ML estimates for possibly hypothetical materials

At the ML-r²SCAN level, amorphous 38.9Ga2O3·61.1ZnO (remark: a learned potential made the glass) shows a static dielectric constant of 11.8.
At the ML-r²SCAN level, amorphous 63.9SiO2·19.7B2O3·16.3Al2O3 (remark: a learned potential made the glass) shows a static dielectric constant of 4.31.
According to ML-r²SCAN, amorphous Te10Se90 (remark: a learned potential made the glass) has a static dielectric constant of 10.5.
At the ML-r²SCAN level, amorphous 51.2SnO2·22Al2O3·26.8ZnO (remark: a learned potential made the glass) shows a static dielectric constant of 12.5.
At the ML-r²SCAN level, amorphous P40Ga12Se48 (remark: a learned potential made the glass) shows a static dielectric constant of 11.4.
According to ML-r²SCAN, amorphous 52.8B2O3·37.4SiO2·9.8Al2O3 (remark: a learned potential made the glass) has a static dielectric constant of 3.78.
According to ML-r²SCAN, amorphous 59.5SiO2·26.6Al2O3·13.9GeO2 (remark: a learned potential made the glass) has a static dielectric constant of 5.57.
According to ML-r²SCAN, amorphous Y87Ca13 oxynitride with 57% N (remark: a learned potential made the glass) has a static dielectric constant of 20.5.
At the ML-r²SCAN level, amorphous Sb73Na16Ba11 oxide (remark: a learned potential made the glass) shows a static dielectric constant of 13.0.
According to ML-r²SCAN, amorphous 89TeO2·11PbO (remark: a learned potential made the glass) has a static dielectric constant of 24.3.
At the ML-r²SCAN level, amorphous 74.2HfO2·25.8Y2O3 (remark: a learned potential made the glass) shows a static dielectric constant of 19.3.
According to ML-r²SCAN, amorphous Si66Co34 oxide (remark: a learned potential made the glass) has a static dielectric constant of 5.39.
According to ML-r²SCAN, amorphous 25La2O3·38.7HfO2·36.2TeO2 (remark: a learned potential made the glass) has a static dielectric constant of 19.1.
According to ML-r²SCAN, amorphous Ta82Ba18 oxide (remark: a learned potential made the glass) has a static dielectric constant of 17.8.
According to ML-r²SCAN, amorphous Zn51Zr23Ga14In12 oxide (remark: a learned potential made the glass) has a static dielectric constant of 16.1.
At the ML-r²SCAN level, amorphous Si62Zr23Al15 oxide (remark: a learned potential made the glass) shows a static dielectric constant of 6.66.
At the ML-r²SCAN level, amorphous Ca18Ge53As29 (remark: a learned potential made the glass) shows a static dielectric constant of 20.9.
At the ML-r²SCAN level, amorphous As25Ga24Ge10Te41 (remark: a learned potential made the glass) shows a static dielectric constant of 18.0.
At the ML-r²SCAN level, amorphous Hf0.71Al0.22Sc0.07O0.742N0.742 (remark: a learned potential made the glass) shows a static dielectric constant of 21.6.
According to ML-r²SCAN, amorphous Hf44S56 (remark: a learned potential made the glass) has a static dielectric constant of 18.8.
At the ML-r²SCAN level, amorphous Hf75Al17Mg8 oxide (remark: a learned potential made the glass) shows a static dielectric constant of 17.1.
At the ML-r²SCAN level, amorphous 46.2GeO2·37.6ZnO·7.5Ga2O3·8.6WO3 (remark: a learned potential made the glass) shows a static dielectric constant of 10.1.
At the ML-r²SCAN level, amorphous Ge27Se43Te30 (remark: a learned potential made the glass) shows a static dielectric constant of 12.9.
According to ML-r²SCAN, amorphous Si40N36H24 (2.417 g/cc) (remark: a learned potential made the glass) has a static dielectric constant of 7.8.